Crystal & Functional & Remark & Average cation coordination number \\
\hline
amorphous Si78Zn22 oxynitride with 50% N & ML-r²SCAN+rVV10 & a learned potential made the glass & 4.0 \\
amorphous Zn34In33Mg22Ga11 oxide & ML-r²SCAN+rVV10 & a learned potential made the glass & 4.8 \\
amorphous Si44Ni23Na17Al16 oxide & ML-r²SCAN+rVV10 & a learned potential made the glass & 4.4 \\
non-crystalline silicon barium germanium oxide (Si0.85Ba0.08Ge0.07O1.92) & ML-r²SCAN+rVV10 & a learned potential made the glass & 4.2 \\
non-crystalline sodium silicon oxide (Na0.66Si0.34O1.01) & ML-r²SCAN+rVV10 & a learned potential made the glass & 4.6 \\
amorphous As71In19Ga5W5 oxide & ML-r²SCAN+rVV10 & a learned potential made the glass & 4.6 \\
amorphous Cu60Hf40 oxide & ML-r²SCAN+rVV10 & a learned potential made the glass & 5.3 \\
non-crystalline aluminum hafnium niobium oxide (Al0.77Hf0.12Nb0.11O1.67) & ML-r²SCAN+rVV10 & a learned potential made the glass & 5.0 \\
amorphous O81Ba19 oxide & ML-r²SCAN+rVV10 & a learned potential made the glass & 5.2 \\
non-crystalline tin aluminum zinc gallium oxide (Sn0.53Al0.28Zn0.15Ga0.04O1.69) & ML-r²SCAN+rVV10 & a learned potential made the glass & 5.3 \\
non-crystalline silicon aluminum zinc oxide (Si0.78Al0.16Zn0.06O1.86) & ML-r²SCAN+rVV10 & a learned potential made the glass & 4.0 \\
amorphous Sn53In38Ta9 oxide & ML-r²SCAN+rVV10 & a learned potential made the glass & 5.8 \\